{"compound": "β-In₀.₅Al₁.₅O₃/β-Ga₁.₇₅In₀.₂₅O₃ heterostructure, coherently strained to (001)-oriented β-AlIn₀.₂₅Ga₀.₇₅O₃", "method": "an ML model of a dielectric-dependent hybrid + spin-orbit coupling", "remark": "this method failed a lab check", "VBO (β-Al₁.₅In₀.₅O₃ relative to β-In₀.₂₅Ga₁.₇₅O₃) [eV]": -0.3}
{"compound": "PbSn₀.₇₅Hf₀.₂₅O₃/Bi₀.₅La₀.₅AlO₃ heterostructure, coherently strained to (001)-oriented PrScO₃", "method": "an ML model of a dielectric-dependent hybrid + spin-orbit coupling", "remark": "this method failed a lab check", "VBO (PbHf₀.₂₅Sn₀.₇₅O₃ relative to La₀.₅Bi₀.₅AlO₃) [eV]": 0.4}
{"compound": "β-In₀.₂₅Al₀.₇₅GaO₃/β-Ga₀.₇₅Al₁.₂₅O₃ heterostructure, coherently strained to (2̄01)-oriented β-Al₀.₇₅Ga₁.₂₅O₃", "method": "an ML model of a dielectric-dependent hybrid + spin-orbit coupling", "remark": "this method failed a lab check", "VBO (β-Al₀.₇₅In₀.₂₅GaO₃ relative to β-Al₁.₂₅Ga₀.₇₅O₃) [eV]": 0.4}
{"compound": "SrHfO₃/AgNbO₃ heterostructure, coherently strained to (001)-oriented PbHf₀.₅Sn₀.₅O₃", "method": "an ML model of a dielectric-dependent hybrid + spin-orbit coupling", "remark": "this method failed a lab check", "VBO (SrHfO₃ relative to AgNbO₃) [eV]": -1.2}
{"compound": "KTaO3/LaGa0.75Sc0.25O3 on KTaO3(001)", "method": "an ML model of a dielectric-dependent hybrid + spin-orbit coupling", "remark": "this method failed a lab check", "VBO (KTaO₃ relative to LaGa₀.₇₅Sc₀.₂₅O₃) [eV]": -0.1}
{"compound": "LaIn₀.₇₅Sc₀.₂₅O₃/Bi₀.₅La₀.₅LuO₃ heterostructure, coherently strained to (001)-oriented LaSc₀.₂₅In₀.₇₅O₃", "method": "an ML model of a dielectric-dependent hybrid + spin-orbit coupling", "remark": "this method failed a lab check", "VBO (LaSc₀.₂₅In₀.₇₅O₃ relative to La₀.₅Bi₀.₅LuO₃) [eV]": -0.7}
{"compound": "PbTiO₃/LaSc₀.₅Ga₀.₅O₃ heterostructure, coherently strained to (001)-oriented SrTiO₃", "method": "an ML model of a dielectric-dependent hybrid + spin-orbit coupling", "remark": "this method failed a lab check", "VBO (PbTiO₃ relative to LaGa₀.₅Sc₀.₅O₃) [eV]": 1.2}
{"compound": "K0.5Ag0.5SbO3/PbZr0.75Hf0.25O3 on PbHf0.5Ti0.5O3(001)", "method": "an ML model of a dielectric-dependent hybrid + spin-orbit coupling", "remark": "this method failed a lab check", "VBO (K₀.₅Ag₀.₅SbO₃ relative to PbZr₀.₇₅Hf₀.₂₅O₃) [eV]": -0.5}
{"compound": "Pb₀.₅Sr₀.₅SnO₃/PbHfO₃ heterostructure, coherently strained to (001)-oriented PbSnO₃", "method": "an ML model of a dielectric-dependent hybrid + spin-orbit coupling", "remark": "this method failed a lab check", "VBO (Sr₀.₅Pb₀.₅SnO₃ relative to PbHfO₃) [eV]": -0.4}
{"compound": "KNbO₃/AgSb₀.₂₅Nb₀.₇₅O₃ heterostructure, coherently strained to (001)-oriented Ca₀.₅Pb₀.₅HfO₃", "method": "an ML model of a dielectric-dependent hybrid + spin-orbit coupling", "remark": "this method failed a lab check", "VBO (KNbO₃ relative to AgNb₀.₇₅Sb₀.₂₅O₃) [eV]": -0.3}
{"compound": "SrGe₀.₂₅Sn₀.₇₅O₃/SrTi₀.₅Sn₀.₅O₃ heterostructure, coherently strained to (001)-oriented KTaO₃", "method": "an ML model of a dielectric-dependent hybrid + spin-orbit coupling", "remark": "this method failed a lab check", "VBO (SrSn₀.₇₅Ge₀.₂₅O₃ relative to SrSn₀.₅Ti₀.₅O₃) [eV]": -0.2}
{"compound": "β-Al₀.₂₅In₀.₅Ga₁.₂₅O₃/β-Ga₀.₇₅Al₁.₂₅O₃ heterostructure, coherently strained to (010)-oriented β-Al₀.₂₅In₀.₂₅Ga₁.₅O₃", "method": "an ML model of a dielectric-dependent hybrid + spin-orbit coupling", "remark": "this method failed a lab check", "VBO (β-Al₀.₂₅In₀.₅Ga₁.₂₅O₃ relative to β-Al₁.₂₅Ga₀.₇₅O₃) [eV]": 0.2}
{"compound": "β-Ga₁.₅In₀.₅O₃/β-In₀.₅Al₁.₅O₃ heterostructure, coherently strained to (010)-oriented β-Ga₂O₃", "method": "an ML model of a dielectric-dependent hybrid + spin-orbit coupling", "remark": "this method failed a lab check", "VBO (β-In₀.₅Ga₁.₅O₃ relative to β-Al₁.₅In₀.₅O₃) [eV]": 0.3}
{"compound": "KSb₀.₅Ta₀.₅O₃/SrSn₀.₅Hf₀.₅O₃ heterostructure, coherently strained to (001)-oriented SrHfO₃", "method": "an ML model of a dielectric-dependent hybrid + spin-orbit coupling", "remark": "this method failed a lab check", "VBO (KTa₀.₅Sb₀.₅O₃ relative to SrHf₀.₅Sn₀.₅O₃) [eV]": 0.3}
{"compound": "LaGaO₃/LaIn₀.₂₅Al₀.₇₅O₃ heterostructure, coherently strained to (001)-oriented LaAl₀.₅In₀.₅O₃", "method": "an ML model of a dielectric-dependent hybrid + spin-orbit coupling", "remark": "this method failed a lab check", "VBO (LaGaO₃ relative to LaAl₀.₇₅In₀.₂₅O₃) [eV]": 0.0}
{"compound": "NaTaO₃/KNb₀.₂₅Ta₀.₇₅O₃ heterostructure, coherently strained to (001)-oriented CaHfO₃", "method": "an ML model of a dielectric-dependent hybrid + spin-orbit coupling", "remark": "this method failed a lab check", "VBO (NaTaO₃ relative to KTa₀.₇₅Nb₀.₂₅O₃) [eV]": -0.1}
{"compound": "β-Al₁.₅In₀.₂₅Ga₀.₂₅O₃/β-AlGa₀.₅In₀.₅O₃ heterostructure, coherently strained to (010)-oriented β-Al₀.₇₅Ga₁.₂₅O₃", "method": "an ML model of a dielectric-dependent hybrid + spin-orbit coupling", "remark": "this method failed a lab check", "VBO (β-Al₁.₅In₀.₂₅Ga₀.₂₅O₃ relative to β-AlIn₀.₅Ga₀.₅O₃) [eV]": -0.2}
{"compound": "LaInO3/KTaO3 on Ba0.5Sr0.5Zr0.75Sn0.25O3(001)", "method": "an ML model of a dielectric-dependent hybrid + spin-orbit coupling", "remark": "this method failed a lab check", "VBO (LaInO₃ relative to KTaO₃) [eV]": 0.0}
{"compound": "β-Al₀.₂₅In₀.₂₅Ga₁.₅O₃/β-Ga₀.₅Al₁.₅O₃ heterostructure, coherently strained to (2̄01)-oriented β-Ga₂O₃", "method": "an ML model of a dielectric-dependent hybrid + spin-orbit coupling", "remark": "this method failed a lab check", "VBO (β-Al₀.₂₅In₀.₂₅Ga₁.₅O₃ relative to β-Al₁.₅Ga₀.₅O₃) [eV]": 0.5}
{"compound": "NaTaO₃/BaTi₀.₂₅Hf₀.₇₅O₃ heterostructure, coherently strained to (001)-oriented NdScO₃", "method": "an ML model of a dielectric-dependent hybrid + spin-orbit coupling", "remark": "this method failed a lab check", "VBO (NaTaO₃ relative to BaHf₀.₇₅Ti₀.₂₅O₃) [eV]": 0.1}
{"compound": "K0.5Na0.5TaO3/Sr0.5Pb0.5SnO3 on KTaO3(001)", "method": "an ML model of a dielectric-dependent hybrid + spin-orbit coupling", "remark": "this method failed a lab check", "VBO (K₀.₅Na₀.₅TaO₃ relative to Sr₀.₅Pb₀.₅SnO₃) [eV]": -0.6}
{"compound": "KTaO₃/SrSnO₃ heterostructure, coherently strained to (001)-oriented Ba₀.₅Pb₀.₅Sn₀.₅Ti₀.₅O₃", "method": "an ML model of a dielectric-dependent hybrid + spin-orbit coupling", "remark": "this method failed a lab check", "VBO (KTaO₃ relative to SrSnO₃) [eV]": 0.5}
{"compound": "β-Ga₁.₅Al₀.₅O₃/β-In₀.₂₅Al₀.₇₅GaO₃ heterostructure, coherently strained to (001)-oriented β-Al₀.₂₅Ga₁.₇₅O₃", "method": "an ML model of a dielectric-dependent hybrid + spin-orbit coupling", "remark": "this method failed a lab check", "VBO (β-Al₀.₅Ga₁.₅O₃ relative to β-Al₀.₇₅In₀.₂₅GaO₃) [eV]": 0.0}
{"compound": "Ba0.5Ca0.5Sn0.5Ti0.5O3/AgTa0.25Nb0.75O3 on CaTi0.75Ge0.25O3(001)", "method": "an ML model of a dielectric-dependent hybrid + spin-orbit coupling", "remark": "this method failed a lab check", "VBO (Ba₀.₅Ca₀.₅Sn₀.₅Ti₀.₅O₃ relative to AgTa₀.₂₅Nb₀.₇₅O₃) [eV]": -1.4}